orthorhombic BiSeBr [Pnma, #62]; ML-r2SCAN and r2SCAN+rVV10; static εr 33.2
tetragonal Pb₂BaNF₅ [P4/nmm, #129]; ML-r2SCAN; static εr 19.8